| Crystal | Symmetry | Theory | Remark | Predicted band gap [eV] |
|---|---|---|---|---|
| Ca7Hf7VO9 | Pm | ML-HSE06 | - | 0.00 |
| La2CuS4 | P21/c | an ML model of an optimally tuned hybrid with spin-orbit coupling | - | 2.82 |
| RbTlHo4Ta2W4O24 | P2_1 | ML-PBE0 | 4f levels left out | 5.21 |
| Fe2HfSe4 | P-3m1 | ML-HSE06 | - | 1.09 |
| C16H13NO5S2Se | P2_1 | ML-DD-r2SCANH with spin-orbit coupling | - | 5.18 |
| Cu2La8Cr5Ti5O30 | P-1 | ML-HSE06 | - | 1.89 |
| Mg2OCl2 | R-3m | ML-HSE06 | - | 6.23 |
| CoMn2O6 | P4_2/mnm | ML-HSE06 | - | 1.53 |
| RbSrPO4 | P21 | ML-HSE06 | - | 6.51 |
| Rb3ZnBr5 | I4/mcm | ML-GW (G0W0@r2SCAN) | - | 6.37 |
| AgHF2 (silver bifluoride) | I4/mcm | ML-GW (G0W0@r2SCAN) | - | 4.76 |
| LaCuRuGe2 | P-1 | ML-HSE06 | - | 0.00 |
| LiTlWO4(SeO4) | I-4 | ML-HSE06 | - | 3.47 |
| KCuCl2F | I4/mcm | ML-HSE06 | - | 3.00 |
| Si20H22O4 | C2 | ML-HSE06 | - | 3.11 |
| Hf3ZrSc12As2Se18 | R3m | ML-HSE06 | - | 0.00 |
| SrCl2 | P42/mnm | ML-HSE06 | - | 6.67 |
| Cu3Ga2VO6 | C2/m | ML-HSE06 | - | 2.43 |
| YTa3Cr2O12 | C2/c | ML-HSE06 | - | 3.75 |
| BaNd2PtO5 | P4/mbm | ML-GW (G0W0@HSE06) | 4f levels left out | 4.46 |
| SrCaCr2N2 | R-3m | ML-HSE06 | - | 0.00 |
| Rb6MgSe4 | P6_3mc | ML-HSE06 | - | 2.54 |
| GaSbGeO5 | R-3 | ML-HSE06 | - | 4.17 |
| MgAl2Se4 | C2/m | ML-HSE06 | - | 2.39 |
| Ta3WS8 | Imm2 | ML-HSE06 | - | 0.00 |
| BaRuTaO6 | Cmmm | ML-HSE06 | - | 2.06 |
| CsTaMoO6 | Imma | ML-HSE06 | - | 3.48 |
| Rb5Si3Sn2Rh5S20 | P2_1/c | ML-HSE06 | - | 2.38 |
| NaPbCrCl6 | P312 | ML-HSE06 | - | 3.26 |
| LuHfO3Br | P2_1/c | ML-HSE06 | - | 5.47 |
| SrLaAlTiO6 | Pmmm | ML-HSE06 | - | 4.24 |
| Bi5AgS8 | I-4 | ML-HSE06 with spin-orbit coupling | - | 1.18 |